Estimates for ideal, clean interfaces

1. cubic GaP(110) with a rhombohedral NaLuS2(10-14) overlayer: ML-estimated r2SCAN+rVV10 work of separation 0.66 J/m²